Estimates, from a fitted model

For each compound: ML-estimated longitudinal sound velocity v_L [km/sec]; ML-estimated modulus of compression [GPa]; ML-estimated Young modulus [GPa]; ML-estimated highest phonon frequency [cm⁻¹]; ML-estimated characteristic Debye temperature [K]
Ag2Mn3Ca7SrAs8: 4.60 51 81 264 276
Cd3Te: 2.80 42.6 37.0 123 142
Cu0.25Ag0.75InTe2 (I-42d, No. 122): 3.27 36.9 41.8 180 167
Fe3CaCl11: 3.44 17.6 23.7 384 204
Ag2Te0.9O0.1: 2.88 58 34.2 238 140
Ag6Mg9Sb8: 3.80 52 58 213 232
V3Ge4: 5.9 139 228 334 469
Se0.8S0.2: 2.68 14.3 24.8 351 154
K2SmGe4HO11: 4.87 60 75 1310 368
Mg0.6Mn1.4Si0.39S0.6Bi0.01 (Fm-3m, No. 225): 5.9 91 141 416 427
AgZnAs: 3.98 75 77 197 230
Mo6Y4Al2C11: 7.4 193 295 815 552
Y3Ga0.2Al4.8O12: 8.6 188 274 861 728
FeV2TeO7: 5.0 65 87 904 363
Sr2ZnAs2: 4.22 48.4 71 211 272
CoAsIr: 4.75 214 184 290 287